Machine-learning estimates, not calculations

{"compound": "α-Al2O3", "system": "Cl on the O sublattice adjacent to Be on the Al sublattice", "method": "estimated HSE06", "defect-pair binding energy for Be_Al(-1) + Cl_O(+1) → Be_Al–Cl_O(0) [eV]": 1.54}
{"compound": "wurtzite GaN", "system": "In on Ga's site next to interstitial Mn", "method": "surrogate HSE06", "remark": "shallow levels aren't counted", "+1/0 thermodynamic level (from VBM) [eV]": 2.31}
{"compound": "4H-SiC", "system": "Ga_Si-N_Si complex", "method": "ML-HSE06", "binding energy of the -1 complex [eV]": 0.22}
{"compound": "polar orthorhombic HfO2", "system": "Br(O) diffusing via V(O) with charge +3", "method": "estimated HSE06", "migration barrier [eV]": 1.74}
{"compound": "silicon", "system": "P on Si's site next to interstitial H", "method": "ML-estimated HSE06", "neutral binding energy [eV]": 1.45}
{"compound": "bixbyite In2O3", "space_group": "Ia-3", "system": "one N atom in place of a host O atom immediately neighbouring one Ca atom in place of a host In atom", "method": "ML-estimated HSE06", "binding energy (attraction positive) for Ca_In(-1) + N_O(+3) → Ca_In–N_O(+2) [eV]": 1.87}
{"compound": "β-Ga2O3", "space_group": "C2/m", "system": "1NN complex of the Ga interstitial with an interstitial Li atom", "method": "ML-predicted HSE06", "binding energy (positive if they attract) (Ga_i(+1) + Li_i(+1) + 2 e⁻ → Ga_i–Li_i(0)) [eV]": -0.02}
{"compound": "baddeleyite (ZrO2)", "system": "Sr on Zr's site next to interstitial O", "method": "ML-estimated HSE06", "complex binding energy for total charge -2 [eV]": 0.62}